Estimates, from a fitted model

For each compound: ML-estimated Young's modulus E [GPa]; ML-estimated enthalpy of formation from the elements [eV/atom]
TiC0.4O0.6 | 344 -2.07
Hf3Mg2C4 | 305 -0.73
In0.01Ti0.99 | 120 -0.03
Nb0.99Fe0.01 | 88 -0.02
Dy4B2O9 | 172 -3.59
YZrNbC3 | 344 -0.81
Ho0.8Er0.2BaO3 | 141 -3.37
BaGd2Sc2O7 | 195 -3.77